Machine-learning estimates.

Sc2VTe4 [Cm, #8] was studied in ML-r2SCAN, where its modulus of rigidity equals 30.4 GPa. Within ML-r2SCAN+rVV10, Hf0.85Y0.15O1.329N0.397 glass (remark: a learned potential made the glass) is found to have a formation energy of -3.27 eV atom⁻¹. LaMoO4 [C2/c, #15] was studied in ML-r2SCAN+U (remark: without LO-TO splitting), where its highest-frequency Γ mode without LO–TO splitting equals 795 cm⁻¹. a (100)-oriented Sc3O4Br surface [Cmcm, #63] was studied in ML-r2SCAN, where its ionisation energy equals 6.53 eV.